| Formula | Space group | System | Theory | Result |
|---|---|---|---|---|
| Cu₂HgSiTe₃Se | Cm, No. 8 | (010) surface | ML-r2SCAN | adsorption energy of OH by r2SCAN -0.23 eV |
| intermetallic YNbPt₆ | P4/mmm, No. 123 | (103) surface | ML-RPBE | adsorption energy of N by RPBE -0.07 eV |
| U2Co3Cu4Te4Rh | Cmm2 | (011) surface | ML-RPBE | adsorption energy of H by RPBE -0.34 eV |
| palladium antimonide (Pd₂Sb) | Fm3̄m, No. 225 | (210) surface | ML-RPBE | adsorption energy of S by RPBE -0.29 eV |
| titanium platinum silicide (TiPt₃Si₄) | P2₁/m, No. 11 | (012) surface | ML-r2SCAN | adsorption energy of H by r2SCAN -0.79 eV |
| titanium niobium carbide (TiNbC) | P4mm, No. 99 | (111) surface | ML-RPBE | adsorption energy of H by RPBE -1.14 eV |
| intermetallic RhPt₃In₂ | Pmc2₁, No. 26 | (130) surface | ML-r2SCAN | adsorption energy of F by r2SCAN -0.15 eV |
| chalcopyrite BeGeP₂ | - | (110) surface | ML-r2SCAN | adsorption energy of S by r2SCAN -0.47 eV |
| NiPbGe | Cmcm | (041) surface | ML-RPBE | adsorption energy of CH3 by RPBE 1.07 eV |
| intermetallic CaHo₅Mg₆ | Cmmm, No. 65 | (010) surface | ML-r2SCAN | adsorption energy of H2O by r2SCAN -0.99 eV |
| Sc6Al4B9 | P3m1 | (10-10) surface | ML-r2SCAN | adsorption energy of H by r2SCAN -1.04 eV |
| ruthenium titanium oxide (RuTiO₄) | Cmmm, No. 65 | (010) surface | ML-RPBE | adsorption energy of OH by RPBE 0.54 eV |
| AlZr3N2 | P63/mmc | (10-10) surface | ML-RPBE | adsorption energy of C by RPBE 1.76 eV |
| ZnLa4Sb4S | R3m | (11-20) surface | ML-r2SCAN | adsorption energy of H by r2SCAN -0.15 eV |
| lithium manganese vanadium telluride (LiMn₂V₆Te₁₂) | P1, No. 1 | (101) surface | an ML model of the study of adsorption in HSE06 (starting from r2SCAN's structures) | adsorption energy of O by HSE06 0.16 eV |
| Zr₁₈TaB₂W₃C₄ | Cmme, No. 67 | (021) surface | ML-r2SCAN | adsorption energy of F by r2SCAN -3.08 eV |